# Neural-network predictions

According to an ML model of the study of a defect (r2SCAN, against HSE06's band edges), a calcium atom occupying a neodymium lattice site in tetragonal neodymium oxytelluride (space group I4/mmm, tetragonal) (remark: further charges may be stable) has a defect formation energy at mid-gap under the most favorable growth conditions of -0.38 eV.